Estimates for ideal, clean interfaces

P-6m2 WN(10-10) on I4/mmm La2O2Te(102) was studied in ML-estimated r²SCAN+rVV10 (remark: this method failed a lab check: work of separation), where its work of separation equals 0.66 J/m².

R-3m B13C2(0001) on R-3m AgScO2(0001) was studied in ML-estimated r²SCAN+rVV10 (remark: this method failed a lab check: work of separation), where its work of separation equals 2.19 J/m².

I-4 Cu2ZnSnSe4(001) on Amm2 BaTiO3(100) was studied in ML-estimated r²SCAN+rVV10, where its work of separation equals 1.13 J/m².

the interface between Al3Sc(111) and berlinite-structured AlPO4(10−12) was studied in ML-estimated r²SCAN+rVV10 (remark: this method failed a lab check: a work of adhesion's change between two substrates), where its work of separation equals 0.79 J/m².

Within ML-estimated r²SCAN+rVV10, I41/amd WB(001) on Pnma BaCu2S2(001) (remark: this method failed a lab check: work of separation) is found to have a work of separation of 1.94 J/m².

Pm-3m LaSn3(110) on P4/mmm MnIr(110) was studied in ML-estimated r²SCAN+rVV10, where its work of separation equals 2.73 J/m².

P213 RhSi(110) on Pm-3m NbIr3(110) was studied in ML-estimated r²SCAN+rVV10, where its work of separation equals 4.71 J/m².

Within ML-estimated r²SCAN+rVV10, Pm-3m TiIr3(110) on C2/m Ti8Se3(001) is found to have a work of separation of 4.78 J/m².

Within ML-estimated r²SCAN+rVV10, the interface between Cr(110) and molybdite-structured MoO3(100) (remark: this method failed a lab check: a work of adhesion's change between two substrates) is found to have a work of separation of 2.35 J/m².

Within ML-estimated r²SCAN+rVV10, R-3m BaGeF6(10-10) on C2/c LuNbO4(010) is found to have a work of separation of 0.57 J/m².

I4/mcm Zr2Ni(101) on Immm Sr2PdO3(001) was studied in ML-estimated r²SCAN+rVV10 (remark: this method failed a lab check: work of separation), where its work of separation equals 2.02 J/m².

Within ML-estimated r²SCAN+rVV10, Cmcm NiB(010) on I4/mmm La2O2Te(103) (remark: this method failed a lab check: work of separation) is found to have a work of separation of 1.2 J/m².

Pnnm InS(101) on I-42d MgGeAs2(100) was studied in ML-estimated r²SCAN+rVV10, where its work of separation equals 0.77 J/m².

P42/mnm MoO2(100) on P212121 As2O5(101) was studied in ML-estimated r²SCAN+rVV10 (remark: this method failed a lab check: work of separation), where its work of separation equals 1.09 J/m².

Within ML-estimated r²SCAN+rVV10, Pnma SrCaGe(101) on P42/mmc PtS(110) is found to have a work of separation of 2.59 J/m².

Within ML-estimated r²SCAN+rVV10, the interface between Na(110) and rock salt-structured ZrN(001) (remark: this method has passed no lab check, and failed one on pairs that react) is found to have a work of separation of 0.74 J/m².

Within ML-estimated r²SCAN+rVV10, P4/mmm TiAl(101) on Fm-3m Au(111) is found to have a work of separation of 3.55 J/m².

Within ML-estimated r²SCAN+rVV10, P63/mmc Tc(0001) on P-3m1 Sb2Te(0001) is found to have a work of separation of 1.92 J/m².

I4/mmm Ba2ZnN2(110) on P2/c ScNbO4(110) was studied in ML-estimated r²SCAN+rVV10, where its work of separation equals 1.48 J/m².

P63/mmc V2AlC(0001) on Pmn21 Cu3PSe4(010) was studied in ML-estimated r²SCAN+rVV10 (remark: this method failed a lab check: work of separation), where its work of separation equals 3.03 J/m².

Pm-3m Sc3InN(100) on P63/mmc Lu(10-10) was studied in ML-estimated r²SCAN+rVV10, where its work of separation equals 2.35 J/m².

Within ML-estimated r²SCAN+rVV10, Pmmn RuB2(100) on Fm-3m Rb2S(111) (remark: this method failed a lab check: work of separation) is found to have a work of separation of 0.68 J/m².

C2/m TaSb2(20-1) on F-43m CdSe(110) was studied in ML-estimated r²SCAN+rVV10 (remark: this method failed a lab check: work of separation), where its work of separation equals 0.45 J/m².

Pnma SrNbO3(101) on Cmcm YGe3(010) was studied in ML-estimated r²SCAN+rVV10, where its work of separation equals 3.07 J/m².